Approximate values from a learned model for possibly hypothetical materials (not simulated directly):

CoYbC2 in Amm2; ML-DFT (r2SCAN); predicted band-gap energy: 0.00 eV
InSc2Sb in I-4m2; ML-DFT (r2SCAN); predicted band-gap energy: 0.00 eV